Properties predicted by machine learning for materials that may not exist.

Calculations on intermetallic Ca2Mg5Zn4 (P4/mbm, tetragonal) with ML-r²SCAN yield a plasma frequency ωp of 4.66 eV. Calculations on intermetallic LaTa2Ru2 (I4/mmm, tetragonal) with ML-r²SCAN yield a plasma frequency ωp of 3.79 eV. With ML-r²SCAN, we obtain for Sc4CuNi6Ir (Pmc21) a plasma frequency ωp of 2.61 eV. With ML-r²SCAN, we obtain for intermetallic Ti2Ni12Ru7 (P-6, hexagonal) a plasma frequency ωp of 2.62 eV. With ML-r²SCAN, we obtain for the copper tantalum vanadium selenide Cu2TaVSe4 (P-6m2, hexagonal) a plasma frequency ωp of 0.28 eV. With ML-r²SCAN, we obtain for the ruthenium cobalt antimonide RuCoSb (F-43m, cubic) a plasma frequency ωp of 5.04 eV. Calculations on the zirconium iridium telluride Zr7Ir2Te2 (Imm2, orthorhombic) with ML-r²SCAN yield a plasma frequency ωp of 2.77 eV. With ML-r²SCAN, we obtain for Co2CuAl3 (P4/mmm) a plasma frequency ωp of 4.58 eV. Calculations on intermetallic MgTi2Ni3 (P4/mmm, tetragonal) with ML-r²SCAN yield a plasma frequency ωp of 4.08 eV. With ML-r²SCAN, we obtain for the strontium nickel aluminum phosphide Sr2Ni7AlP3 (I-4m2, tetragonal) a plasma frequency ωp of 3.24 eV. With ML-r²SCAN, we obtain for intermetallic MgTi10Ru21 (I4/mmm, tetragonal) a plasma frequency ωp of 3.87 eV. With ML-r²SCAN, we obtain for EuMnZn4Ir (P3) a plasma frequency ωp of 2.60 eV. Calculations on intermetallic Y3Sn2 (P4/mbm, tetragonal) with ML-r²SCAN, from the Fermi surface yield a direction-averaged plasma frequency of 2.36 eV. Calculations on intermetallic Sr3Pt8Ga (R3m, rhombohedral) with ML-r²SCAN yield a plasma frequency ωp of 3.67 eV. With ML-r²SCAN, from the Fermi surface, we obtain for Al9Mn (Cmmm) a direction-averaged plasma frequency of 5.08 eV. Calculations on Sr2GeAu (Amm2) with ML-r²SCAN yield a plasma frequency ωp of 2.91 eV. With ML-r²SCAN, we obtain for Lu2In3Ag3P3Au6 (Cmm2, orthorhombic) a plasma frequency ωp of 3.57 eV. Calculations on Li2Ti4N5 (P-3m1) with ML-r²SCAN yield a plasma frequency ωp of 3.33 eV. Calculations on Zn5Lu4Er8La10Ba3 (P-3, trigonal) with ML-r²SCAN yield a plasma frequency ωp of 1.58 eV. With ML-r²SCAN, we obtain for HfNiIr6 (R-3) a plasma frequency ωp of 4.21 eV. With ML-r²SCAN, we obtain for ThFe3Al2 (P6/mmm) a plasma frequency ωp of 2.90 eV. With ML-r²SCAN, we obtain for Cu8Ag2P (R3m) a plasma frequency ωp of 5.08 eV. With ML-r²SCAN, we obtain for La2CoIn (P4/mmm) a plasma frequency ωp of 3.57 eV. Calculations on C14 Laves phase Re2Zr with ML-r²SCAN yield a plasma frequency ωp of 3.78 eV.